Surrogate-model predictions

film of tetragonal RuO₂ (101) on cubic HfC (100)
functional: ML-estimated r2SCAN+rVV10
interfacial work of separation: 2 J m⁻²

film of hexagonal YB₂ (101̄0) on tetragonal Nb₄O₅ (201)
functional: ML-estimated r2SCAN+rVV10
interfacial work of separation: 3.07 J m⁻²

film of tetragonal Ba₂ZrS₄ (001) on triclinic HfZrO₄ (001) [baddeleyite (001)]
functional: ML-estimated r2SCAN+rVV10
interfacial work of separation: 1.09 J m⁻²

film of W (110) [Im3̄m] on cubic MgAg (100)
functional: ML-estimated r2SCAN+rVV10
interfacial work of separation: 2.76 J m⁻²

film of tetragonal Cs₂HgO₂ (001) on cubic BAs (100)
functional: ML-estimated r2SCAN+rVV10
interfacial work of separation: 0.41 J m⁻²

film of cubic RuAl (100) on hexagonal K₃Sb (0001)
functional: ML-estimated r2SCAN+rVV10
remark: this method failed a lab check: work of separation
interfacial work of separation: 1.63 J m⁻²

film of cubic Fe₃O₄ (100) on rhombohedral Ti₈C₅ (011̄2)
functional: ML-estimated r2SCAN+rVV10
interfacial work of separation: 3.67 J m⁻²

Pm-3m Po(100) on P21/c LaVO4(001)
functional: ML-estimated r2SCAN+rVV10
remark: this method failed a lab check: work of separation
interfacial work of separation: 0.39 J m⁻²

P-31c Ti6O(0001) on I4/mmm In(101)
functional: ML-estimated r2SCAN+rVV10
interfacial work of separation: 2.76 J m⁻²

film of orthorhombic NiGe (101) on orthorhombic BaPdS₂ (110)
functional: ML-estimated r2SCAN+rVV10
remark: this method failed a lab check: work of separation
interfacial work of separation: 1.09 J m⁻²

film of hexagonal Cd (0001) on 4H SiC (101̄0)
functional: ML-estimated r2SCAN+rVV10
remark: this method failed a lab check: work of separation
interfacial work of separation: 1.85 J m⁻²

P6/mmm YSi2(10-11) on P63/mmc Lu(10-11)
functional: ML-estimated r2SCAN+rVV10
interfacial work of separation: 2.63 J m⁻²

film of hexagonal Sm (0001) on rhombohedral CdCN₂ (011̄2)
functional: ML-estimated r2SCAN+rVV10
remark: this method failed a lab check: work of separation
interfacial work of separation: 1.78 J m⁻²

film of orthorhombic Y₄C₅ (010) on W (100) [Im3̄m]
functional: ML-estimated r2SCAN+rVV10
interfacial work of separation: 4.34 J m⁻²

film of cubic TaC (100) on cubic HfB₁₂ (100)
functional: ML-estimated r2SCAN+rVV10
interfacial work of separation: 3.19 J m⁻²

film of rhombohedral KDyS₂ (0001) on cubic Be₂C (111)
functional: ML-estimated r2SCAN+rVV10
interfacial work of separation: 0.15 J m⁻²

film of tetragonal BaHfN₂ (001) on rhombohedral NaBiO₃ (0001)
functional: ML-estimated r2SCAN+rVV10
interfacial work of separation: 1.3 J m⁻²

Mg (0001) on Sr-terminated SrHfO₃ (101)
functional: ML-estimated r2SCAN+rVV10
remark: this method failed a lab check: a work of adhesion's change between two substrates
interfacial work of separation: 0.75 J m⁻²

film of orthorhombic Ni₂Si (101) on hexagonal SrCuAs (112̄0)
functional: ML-estimated r2SCAN+rVV10
remark: this method failed a lab check: work of separation
interfacial work of separation: 2.01 J m⁻²

film of cubic K₂Se (111) on trigonal PtS₂ (0001)
functional: ML-estimated r2SCAN+rVV10
interfacial work of separation: 0.3 J m⁻²

film of orthorhombic InS (100) on orthorhombic RuAl₂ (001)
functional: ML-estimated r2SCAN+rVV10
interfacial work of separation: 1.31 J m⁻²

film of cubic Al (111) on hexagonal LiPd (101̄0)
functional: ML-estimated r2SCAN+rVV10
interfacial work of separation: 3.35 J m⁻²

film of cubic TmAu (111) on hexagonal GaN (0001)B
functional: ML-estimated r2SCAN+rVV10
remark: this method failed a lab check: work of separation
interfacial work of separation: 3.5 J m⁻²

film of hexagonal ZrB₂ (0001) on tetragonal Sr₂TiO₄ (110)
functional: ML-estimated r2SCAN+rVV10
remark: this method failed a lab check: work of separation
interfacial work of separation: 1.83 J m⁻²

film of tetragonal RuO₂ (101) on hexagonal GaS (0001)
functional: ML-estimated r2SCAN+rVV10
remark: this method failed a lab check: work of separation
interfacial work of separation: 0.31 J m⁻²

film of cubic Lu₂Sn₂O₇ (110) on cubic Sr₃BiN (110)
functional: ML-estimated r2SCAN+rVV10
interfacial work of separation: 1.63 J m⁻²

film of tetragonal NiF₂ (110) on cubic CdTe (110)
functional: ML-estimated r2SCAN+rVV10
interfacial work of separation: 0.62 J m⁻²

film of cubic Ag (110) on tetragonal Ti₂N (111)
functional: ML-estimated r2SCAN+rVV10
interfacial work of separation: 2.53 J m⁻²

Fm-3m Be2C(111) on Pnma Ca2Sn(100)
functional: ML-estimated r2SCAN+rVV10
interfacial work of separation: 0.72 J m⁻²

Fm-3m VN(100) on P-3m1 CaZn2As2(0001)
functional: ML-estimated r2SCAN+rVV10
remark: this method failed a lab check: work of separation
interfacial work of separation: 1.07 J m⁻²

film of orthorhombic V₃B₄ (112) on cubic Ta (110)
functional: ML-estimated r2SCAN+rVV10
interfacial work of separation: 5.66 J m⁻²

film of cubic Ca (111) on rhombohedral RbLaSe₂ (0001)
functional: ML-estimated r2SCAN+rVV10
remark: this method failed a lab check: work of separation
interfacial work of separation: 0.14 J m⁻²